Surrogate-model predictions

Compound & Method & Remark & Work of separation per unit area [J/m2] \\
\hline
indium(I) iodide (001) covered by SrSn(001) & ML-predicted r²SCAN+rVV10 & this method failed a lab check: work of separation & 0.98 \\